Machine-learning estimates, not calculations

Formula & Symmetry & System & Theory & Remark & Result \\
\hline
α-Al2O3 & R-3c & one Cl atom in place of a host O atom as a nearest neighbour of an extra F atom between lattice sites & ML-HSE06 & - & energy released by the reaction Cl_O(+1) + F_i(0) → Cl_O–F_i(+1) 0.59 eV \\
polar orthorhombic HfO2 & - & complex of one F atom in place of a host O atom and S on the O sublattice at nearest-neighbour separation & estimated HSE06 & shallow levels aren't counted & +7/+5 level below the conduction band minimum 5.34 eV \\
m-ZrO2 & - & S on O's site next to W on Zr's site & estimated HSE06 & shallow levels aren't counted & CBM-referenced depth of ε(-1/-2) 0.22 eV \\
4H-SiC & P63mc & Al on the C sublattice in the first coordination shell of the N-on-C substitution & ML-estimated HSE06 & shallow levels aren't counted & transition level above valence band (+1/0) 0.95 eV \\
wurtzite GaN & - & Ni interstitial, q = +3 & ML-r2SCAN & - & hopping barrier for long-range diffusion 1.46 eV \\
wurtzite AlN & P63mc & complex of a vacancy left by a missing Al atom and substitutional W on the Al site at nearest-neighbour separation & surrogate HSE06 & - & charge-conserving binding energy for W_Al(+1) + v_Al(-2) → W_Al–v_Al(-1) 2.99 eV \\
diamond cubic Si & Fd-3m & Ge on Si's site next to interstitial vanadium (V, which isn't a vacancy) & ML-estimated HSE06 & - & binding energy E$_b$ ((Ge$_\text{Si}$-vanadium$_\text{i}$)$^{1+}$ formed from Ge$_\text{Si}^{0}$ + vanadium$_\text{i}^{1+}$, energy cost of separating the pair) 0.06 eV \\